Machine-learning estimates, not calculations

| Crystal | Case | Theory | Remark | Result |
|---|---|---|---|---|
| hafnon (HfSiO4) | interstitial H paired with a Na interstitial | ML-HSE06 | - | pair binding energy for a Fermi level at the valence band's top -0.24 eV |
| crystalline InGaZnO4, with Ga and Zn ordered in rows | Al_Zn substitutional defect paired with S on the O sublattice at nearest-neighbour distance | ML-HSE06 | shallow levels aren't counted | transition level above valence band (+3/+1) 0.67 eV |
| monoclinic ZrO2 | nearest-neighbour configuration of one Ca atom in place of a host Zr atom and one Zn atom in place of a host Zr atom | ML-HSE06 | - | binding energy (positive if they attract) (between neutral defects) 1.14 eV |
| rock-salt MgO | empty Mg lattice site paired with the Br-on-O substitution at nearest-neighbour distance | surrogate HSE06 | - | pair binding energy at total charge +1 3.18 eV |
| fluorite CaF2 | Pd interstitial in charge state 0 | ML-predicted r2SCAN | - | energy barrier for diffusion (excluding formation) 0.78 eV |
| monoclinic HfO2 | complex of substitutional Ta on the Hf sublattice and a K interstitial | surrogate HSE06 | - | neutral binding energy 0.94 eV |
| zinc-blende CdTe | nearest-neighbour pair of the In_Cd substitutional defect and F at an interstitial site | surrogate HSE06 | - | binding energy (positive if they attract) (between neutral defects) 1.74 eV |
| silicon | Bi_Si-Fe_i pair | ML-predicted HSE06 | - | binding energy (Fermi level at mid-gap) -0.13 eV |